Machine-learning estimates, not calculations

Task: estimate the surrogate HSE06 result for the Ni_Al-V_Al complex in w-AlN (remark: shallow levels aren't counted).
Answer: ε(+1/0) − E_V 0.85 eV